Estimates, from a fitted model

The ML-estimated shear modulus exhibited by Sn0.33Ge0.67 is 32.3 GPa. It is well established that the ML-estimated shear modulus μ of Zr₂.₁Ni₂Sn₀.₉ is 69 GPa. Right, the ML-estimated shear modulus G of Ba₃Sn₃As₄O₁₉ is 35.2 gigapascals.